## a-ZrO2 covered by IrMo
ML-r2SCAN meta-GGA results
remark: a learned potential made the glass
work of adhesion W_ad for rigid separation: 2.97 J m-2